Approximate values: calculated results with some random noise added.

At the approximate r2SCAN level, the migration energy (Em) for three-dimensional transport for migration of the tungsten interstitial in zinc-blende BAs (neutral) (remark: In r2SCAN the search met a form with two or more host atoms on other elements' sites, 2.8 eV under the path's top) is 3.19 eV.
The approximate r2SCAN prediction for the minimum energy found with respect to the nearest pair for charge 0 and defect–defect distance 3.56 Å of the P_{Si}–N_{O} complex in ZrSiO4 (No. 141) is about 0.6 eV.
Turning to N on As's site next to S on As's site in zinc-blende GaAs (F-43m), the approximate r2SCAN minimum energy found with respect to the nearest pair for charge +1 and defect–defect distance 5.67 Å amounts to about 0.19 eV.
In the approximate HSE06 description of the Ti_{In}–N_{O} complex in bixbyite In2O3, the association energy for neutral defects (isolated defects minus complex) is about 1.3 eV.
For Mn in place of Ga or In at the interface of In0.5Ga0.5P on GaAs(001) (1.56×10¹⁴ per cm²), we find the approximate r2SCAN E(solute at interface) − E(solute in bulk In0.5Ga0.5P) to be -0.01 eV.
The approximate r²SCAN (VASP, relaxed, spin orbit: False) data give the change in electron barrier height (ΔΦB,n) for sample 3 of the contact of amorphous Ti0.50Si0.50 on silicon with Si replaced by In at plane 5, site 1 (4 Si neighbours) as 0.80 eV.
For the migration energy (Em) for three-dimensional transport of Sc migration by the vacancy mechanism in ZnS (F-43m, zinc-blende, on Zn's site, paired with a vacancy of Zn, charge -1), approximate HSE06 yields about 1.60 eV.
Modelling an interfacial Ga_Ge or Ga_Si defect in the Si0.75Ge0.25/Si(110) heterostructure (0.6×10¹⁴/cm²) (remark: the alloy is an ordered stand-in) with approximate r2SCAN, one finds that the E(solute at interface) − E(solute in bulk Si0.75Ge0.25) is 0.0 eV.
Within approximate r²SCAN+rVV10, the separation work for ThN (111) grown on YOF (0001) (remark: this method failed a lab check: work of separation) comes to about 1.17 J m-2.
The E(solute at interface) − E(solute in bulk Si0.25Ge0.75) for substitutional In on Ge or Si sites at the Ge/Si0.25Ge0.75(001) interface (1.59×10¹⁴/cm²) (remark: the alloy is an ordered stand-in), according to approximate HSE06, is about -0.1 eV.
The value we adopt for the approximate HSE06 (0/+1) thermodynamic transition level above the valence band edge of N on P's site next to Si on Ga's site in zinc-blende GaP (F-43m) is 1.36 eV.
Going by approximate r2SCAN, the Em (3D, upper bound) for migration of the sodium interstitial in α-quartz GeO2 (+1 charge state) (remark: 1 of the search's elastic bands or relaxations gave no result, which could hide a lower path) should be 1.63 eV.
According to approximate r²SCAN with HSE06 band edges, the barrier height ΦBp for the AlGaN2 (10-10)–TiAl3 interface (remark: this method failed its lab check) equals about 3.3 eV.
The approximate PBE0 data give the (+1/+2) thermodynamic transition level above the valence band edge for a vacancy of Al next to interstitial H in α-Al2O3 (R-3c) (remark: the host may rearrange around v_Al–H_i(+2); the host may rearrange around v_Al–H_i(+1)) as about 1.61 eV.
The table lists the approximate r²SCAN+rVV10 with HSE06 band edges barrier height ΦBp for a Mo2N (101) contact to trigonal La2O3 (0001) (remark: this method failed a lab check: a barrier's change between two metals on one substrate) as 3.22 eV.
